Estimated by a model fitted to DFT

## tetragonal TiGa3 (112) covered by hexagonal Tc (10-10)
surrogate r²SCAN+rVV10 results
work of separation: 3.9 J/m²

## P42/mnm RuO2(100) on P4/mbm Nb3B2(110)
surrogate r²SCAN+rVV10 results
work of separation: 5.3 J/m²

## CuZn(110) on Al-ended LiAlO2(101) (γ-LiAlO2 structure)
surrogate r²SCAN+rVV10 results
remark: this method failed a lab check: a work of adhesion's change between two substrates
work of separation: 1.3 J/m²

## orthorhombic BiVO4 (010) covered by tetragonal CoPt (100)
surrogate r²SCAN+rVV10 results
remark: this method failed a lab check: work of separation
work of separation: 1.3 J/m²

## cubic Na2Se (110) covered by tetragonal FePd (101)
surrogate r²SCAN+rVV10 results
remark: this method failed a lab check: work of separation
work of separation: 1 J/m²

## orthorhombic BaH2 (100) covered by fcc Ag (111)
surrogate r²SCAN+rVV10 results
remark: this method failed a lab check: work of separation
work of separation: 1 J/m²

## RuAl (110)/GaPO4 (01−12) (berlinite structure) interface
surrogate r²SCAN+rVV10 results
remark: this method failed a lab check: a work of adhesion's change between two substrates
work of separation: 1.4 J/m²

## La (001)/SrO (001) (rock salt structure) interface
surrogate r²SCAN+rVV10 results
remark: this method failed a lab check: a work of adhesion's change between two substrates
work of separation: 1 J/m²